Surrogate-model predictions for possibly hypothetical materials (not simulated directly)

Cu3GaZn3ScSr4 (No. 146) | ML-r²SCAN | plasma frequency: 2.69 eV
TiCr2CoPt10 (C2) | ML-r²SCAN | plasma frequency: 2.85 eV
Sr4In9Ga6Si2Pd3 (F-43m) | ML-r²SCAN | plasma frequency: 2.87 eV
Mg2AlGePt2Rh2 (No. 216) | ML-r²SCAN | plasma frequency: 5.45 eV
AlGaHf2 (No. 51) | ML-r²SCAN | plasma frequency: 4.08 eV
VCaSe3 (No. 194) | ML-r2SCAN+rVV10 | plasma frequency: 2.04 eV
BaMg2AgGe (P63/mmc) | ML-r²SCAN | plasma frequency: 3.50 eV
Pd2AgO4 (No. 227) | ML-r²SCAN | plasma frequency: 2.01 eV